Surrogate-model predictions

| Crystal | Case | Method | Remark | (8+/6+) thermodynamic transition level above the valence band edge [eV] |
|---|---|---|---|---|
| ferroelectric orthorhombic HfO₂ | P–F defect pair (P_O–F_O) | ML-estimated hybrid DFT (HSE06) | shallow levels aren't counted | 1 |